Surrogate-model predictions

compound	method	remark	result
cubic KH(100)/cubic Ge(111) junction	ML-predicted r2SCAN+rVV10	-	work of separation (WoS) 0.9 J m⁻²
cubic ThRh3(110)/cubic Cu2O(110) junction	ML-predicted r2SCAN+rVV10	this method failed a lab check: work of separation	work of separation (WoS) 3.1 J m⁻²
orthorhombic V3B4(001)/tetragonal RuO2(110) junction	ML-predicted r2SCAN+rVV10	-	work of separation (WoS) 5.2 J m⁻²
hexagonal VB2(10-12)/hexagonal YCo5(0001) junction	ML-predicted r2SCAN+rVV10	-	work of separation (WoS) 4.5 J m⁻²
orthorhombic V3B4(001)/rhombohedral Sr3V2O8(01-12) junction	ML-predicted r2SCAN+rVV10	this method failed a lab check: work of separation	work of separation (WoS) 1.3 J m⁻²
LiYF4(112)/Ce(001) interface	ML-predicted r2SCAN+rVV10	this method failed a lab check: a work of adhesion's change between two substrates	interfacial cleavage energy 0.8 J m⁻²